Q: What does ML-r2SCAN give for cubic Zr-Rh-Pd-Zn compound ZrRhPdZn (F4̄3m)?
A: The plasma frequency is 5.18 eV.

Task: estimate the ML-r2SCAN result for orthorhombic TiZn₂Ge₂ (titanium zinc germanide) (Cmcm).
Answer: plasma frequency 3.89 eV

Q: What does ML-r2SCAN give for orthorhombic Ca-Au-Rh compound CaAu₅Rh₂ (Immm)?
A: The plasma frequency is 4.03 eV.

Task: estimate the ML-r2SCAN result for tetragonal Ba1 F1 Ga1 Si1 (P4/nmm).
Answer: plasma frequency 2.17 eV

Task: estimate the ML-r2SCAN result for rhombohedral La-Y-Ag-Au compound La₃YAgAu (R3m).
Answer: plasma frequency 2.54 eV

Q: What does ML-r2SCAN, from the Fermi surface give for tetragonal Ti₃Si (titanium silicide) (P4₂/mnm)?
A: The mean plasma frequency is 1.93 eV.

Q: What does ML-r2SCAN give for SrRh6GeAs3 (P-6m2)?
A: The plasma frequency is 3.05 eV.

Q: What does ML-r2SCAN give for orthorhombic Al₆RuGe (aluminum ruthenium germanide) (Amm2)?
A: The plasma frequency is 4.44 eV.

Q: What does ML-r2SCAN give for monoclinic LaIrSi (lanthanum iridium silicide) (P2₁/c)?
A: The plasma frequency is 1.99 eV.

Task: estimate the ML-r2SCAN result for orthorhombic Sr-Pd-In compound Sr₃Pd₃In (Cmcm).
Answer: plasma energy in r2SCAN 3.02 eV

Q: What does ML-r2SCAN give for orthorhombic V₃B (vanadium boride) (Cmcm)?
A: The plasma frequency is 3.42 eV.

Q: What does ML-r2SCAN give for tetragonal Y-Ag-Ga compound YAgGa₃ (I4̄m2)?
A: The plasma frequency is 4.34 eV.